Estimates, from a fitted model

Columns: ML-estimated bulk modulus K [GPa]; ML-estimated thermal conductivity [W/(m K)]; ML-estimated Debye temperature [K]
NaHMoO$_4$ 39.9 2.20 350
BaCe0.7Y0.3O2.925 106 2.44 375
OsC$_2$ (osmium carbide) 379 73 605
BaNiSn$_2$S$_6$ (barium nickel tin sulfide) 42.1 0.90 244
CaCo5 116 25.9 374
MnSbSe$_3$ 33.9 1.47 182
RbEu(CAs)4 19.1 2.46 158
Sr$_{0.99}$Zn$_{0.01}$CO$_3$ 62 1.26 412